Read every value below as a machine-learned estimate of what the stated method would give, not as a calculation or measurement. Some random noise has been added.

Q: What is the estimated HSE06 pair binding energy (energy of the isolated neutral defects minus that of the neutral pair) for a vacancy on the Se sublattice immediately neighbouring interstitial H in bulk 2H-WSe2? A: 1.7 eV.
Our estimated HSE06 estimate of the association energy (energy released on pairing, with all species neutral) for the 1NN complex of a vacancy on the O sublattice with a single Fe interstitial in HfO2 (P21/c) is 1.6 eV.
Note that the estimated HSE06 neutral binding energy (referenced to the two isolated neutral defects, positive if pairing is favoured) for the Ni interstitial and Ni at a site normally held by Hf side by side in HfO2 (P21/c) is about 5.39 eV.
This section concerns the Hf_Si substitutional defect and an interstitial W atom on neighbouring sites in 3C-SiC (remark: all defects neutral), whose pairwise binding energy in estimated HSE06 is 0.22 eV.
For a system consisting of cubic BN containing Ga at a site normally held by B and S at a site normally held by N as nearest neighbours, the estimated HSE06 binding energy (cost of moving the two defects far apart, all species neutral) is 0.7 eV.
Q: What is the estimated HSE06 binding energy for a single Na interstitial in the first coordination shell of Se substituting for O in GeO2 (P42/mnm) (remark: all defects neutral)? A: -0.4 eV.
If you need the pair binding energy for Fe at a site normally held by Mo directly beside interstitial Pt in MoS2 (P63/mmc) (remark: all defects neutral), estimated HSE06 gives about 1.3 eV.
Our estimated HSE06 estimate of the binding energy (neutral pair relative to its separate neutral parts, positive if bound) for a single Au interstitial taken up by a vacancy left by a missing O atom in rutile TiO2 is 3.58 eV.
